A fitted model's guesses for materials that may not exist:

With ML-r2SCAN meta-GGA, we obtain for La3SbP2 [P-3m1] (remark: probably metallic, and in good metals electrons carry most of the heat) a κ_min of 0.59 W/m·K.

With ML-r2SCAN meta-GGA, we obtain for Ni3As2 [Ibam] a lowest-energy plasmon of 20 eV.

Calculations on Cr2NiPd8 [C2/m] with ML-r2SCAN meta-GGA yield a perceptual lightness L* of 84.

With ML-r2SCAN meta-GGA, we obtain for NbVGaC [P63mc] a stiffness coefficient c13 of 131 GPa.

With ML-r²SCAN+U, we obtain for CaPdCoF6 [P21/c] an E(VB) − E(VB−1) in the spin channel of the valence-band maximum of 0.00 eV.

With ML-r²SCANh, we obtain for Ba12Sr4OsTi15O48 [R3m] a magnetization M of 0.02 μB per atom.

Calculations on Ba4Zn3GeF16 [P1] with ML-r2SCAN meta-GGA yield a cohesive energy of the solid of 4.7 eV per atom.

With ML-r2SCAN meta-GGA, we obtain for ScLaTi2N [P4/mmm] a fraction of incident sunlight absorbed by an opaque specimen of 45 %.